Surrogate-model predictions

[ML-predicted HSE] monoclinic HfO2 in P2_1/c, W_Hf-Be_Hf: association energy (> 0 is attractive) for Be_Hf²⁻ + W_Hf⁺ ⇌ (Be_Hf–W_Hf)⁻ = 0.8 eV